A fitted model's guesses for materials that may not exist (not simulated directly)

With ML-r²SCAN+rVV10, we obtain for the iodyl fluoride(001) surface (No. 19) (from the bulk band edges) an ionization potential of 8.47 eV.
With ML-r²SCAN+rVV10 with HSE06 band edges, we obtain for the β-W (110)/tetragonal ZrO₂ (101) contact (remark: this method failed a lab check) an electron barrier of 1.64 eV.
Calculations on PuNpCsO₆ (No. 12) with ML-HSE yield an estimated band gap of 2.27 eV.
Calculations on the (0001) surface of GeTeSe (P-6m2) with ML-r²SCAN yield a surface energy of 0.06 J/m².
Calculations on Pr₂Na₂Rb₂Te₄S₃ (No. 2) with ML-r²SCAN+rVV10 yield a bulk modulus of 27.2 GPa.
With ML-r²SCAN, we obtain for B16Ru15CaGe16 (I-42m) a bulk modulus of 200 GPa.
With ML-r²SCAN, we obtain for amorphous Co40Al32Nb17Ta11 (remark: a learned potential made the glass) a density of 8.10 g/cm³.
Calculations on Na on Cd's site in Cs8Mg3Cd9Te4S12 (Pc) with an ML model of the study of a defect (r²SCAN+rVV10, against HSE06's band edges, with one trapped carrier's self-interaction removed) (remark: further charges may be stable) yield a defect's formation energy in mid-gap, under the growth that favours it of 0.12 eV.
Calculations on the Ga₃RuSm₃(10-1) surface (No. 12) with ML-r²SCAN yield a surface energy of 1.08 J/m².
Calculations on the CdMgBaTe₃(001) surface (No. 63) (from the bulk band edges) with ML-r²SCAN yield an ionization potential of 5.06 eV.
With an ML model of a learned potential, we obtain for a-Se₇₃Sb₁₁Ge₁₁As₅ a density of 4.40 g/cm³.
With ML-r²SCAN, we obtain for Sc₂Sb (No. 139) an estimated band gap of 0.00 eV.
With ML-r²SCAN, we obtain for TlLa₃O₄Se₃ (No. 38) a mean electron effective mass of 0.30 electron masses.
With ML-r²SCAN, we obtain for Al₂Mg₂NaNS₄ (No. 4) a shear modulus of 29.9 GPa.
With an ML model of a dielectric-dependent hybrid + SOC, we obtain for the junction between β-Al₁.₂₅Lu₀.₅Ga₀.₂₅O₃ and β-AlGaO₃, pseudomorphic on β-Ga₂O₃(010) (remark: this method failed a lab check) an electron barrier from the first layer into the second of -0.50 eV.
With ML-HSE06 + SOC, we obtain for the junction between In₀.₇₅Ga₀.₂₅As₀.₄₃₇₅P₀.₅₆₂₅ and InAs₀.₇₅P₀.₁₈₇₅Sb₀.₀₆₂₅, pseudomorphic on GaAs(001) (remark: this method failed a lab check) a hole barrier from the first layer into the second of -0.43 eV.
With ML-r²SCAN with HSE06's shift, we obtain for a-Ge₅₁S₂₅Sb₂₄ (remark: a learned potential made the glass; this method failed a lab check) an estimated Tauc gap of 0.36 eV.
With ML-r²SCAN+rVV10, we obtain for Zn₃MgO₄ (No. 31) a shear modulus of 42.9 GPa.
With ML-r²SCAN, we obtain for the (100) surface of Na2V6C11 (Fmmm) a work function of 2.42 eV.
Calculations on amorphous Si44Ag40Zn16 oxide with ML-r²SCAN+rVV10 (remark: a learned potential made the glass) yield a Young's modulus of 65 GPa.
With ML-r²SCAN, we obtain for CdInGaAsPS (Cm) an estimated band gap of 0.93 eV.
Calculations on AlZn₂RhY₄ (No. 166) with ML-r²SCAN yield an estimated band gap of 0.00 eV.
Calculations on the Ir₂CoNiO₆(2-10) surface (No. 1) (from the bulk band edges) with ML-r²SCAN yield an ionization potential of 5.37 eV.
Calculations on TeMn₆Al₆ (No. 44) with ML-r²SCAN yield a bulk modulus of 74 GPa.